# Approximate values from a learned model (not calculations)

ML-r2SCAN and r2SCAN+rVV10 gives K2NaAuCl6 (#139) a static dielectric constant of 7. ML-r2SCANh gives CaFe2O4 (#14) a static dielectric constant of 12. ML-r2SCAN+D4 gives BaYCuSeS2 (Cmcm) a static dielectric constant of 14. ML-r2SCAN and r2SCAN+rVV10 predicts that Ca6TeSe5 (#59) has a static dielectric constant of 11. ML-r2SCAN and HSE06 gives HgMgCr4S8 (#216) a static dielectric constant of 11. ML-DFT (r2SCAN) gives Ba5HfCoN7 (#57) a static dielectric constant of 23. ML-DFT (r2SCAN) predicts that LaMo2SbO9 (#4) has a static dielectric constant of 12. ML-r2SCAN and r2SCAN+rVV10 gives WOBr4 (I4) a static dielectric constant of 10.